Properties predicted by machine learning for possibly hypothetical materials (not simulated directly).

* Sr0.5Ca0.5TiO3/YInO3 heterostructure on NdScO3(001): an ML model of a dielectric-dependent hybrid with spin–orbit coupling (remark: this method failed a lab check) VBM of Sr0.5Ca0.5TiO3 relative to YInO3 0.1 eV
* GeWO5 (P-1), migration of the W vacancy, ion charge: 3, path: the easiest: ML-HSE06 on a learned potential's paths migration barrier 2.7 eV